# Surrogate-model predictions for real and hypothetical materials (not calculations)

Within ML-r2SCAN+rVV10, ZrRuF₈ (space group P1̄) is found to have a maximum on-site magnetic moment of 1.15 μ_B.